Estimates, from a fitted model

Table. ML-estimated index of refraction.
BaK2P2O7, 1.6
Rb2NiMo2O14H12, 1.6
La3Al5O12, 1.9
Nd2Ho2CrO9, 2.1
CsInAs2O7, 1.7
LiGa(CS)4, 2.0
La1.2Gd0.8O3 (Cmc21), 2.0
Ag2SnCl6, 1.8